Estimates for ideal, clean interfaces

| Crystal | Method | Work of separation W<sub>sep</sub> [J m⁻²] |
|---|---|---|
| β-W(100)/Mo(110) stack | ML-predicted r2SCAN+rVV10 | 5.89 |
| NbFeSb(110)/InP(110) stack | ML-predicted r2SCAN+rVV10 | 2.47 |
| PtIn<sub>2</sub>(110)/Ir(110) stack | ML-predicted r2SCAN+rVV10 | 3.66 |
| Im-3m Ta(100) on Pnnm NiSb2(101) | ML-predicted r2SCAN+rVV10 | 2.95 |
| PdCoO<sub>2</sub>(0001)/CuAl<sub>2</sub>(110) stack | ML-predicted r2SCAN+rVV10 | 5.65 |
| TiS<sub>3</sub>(001)/SrCO<sub>3</sub>(101) stack | ML-predicted r2SCAN+rVV10 | 0.27 |
| YIr<sub>2</sub>(111)/InTe(100) stack | ML-predicted r2SCAN+rVV10 | 2.55 |
| Er(0001)/CuAl<sub>2</sub>(101) stack | ML-predicted r2SCAN+rVV10 | 3.01 |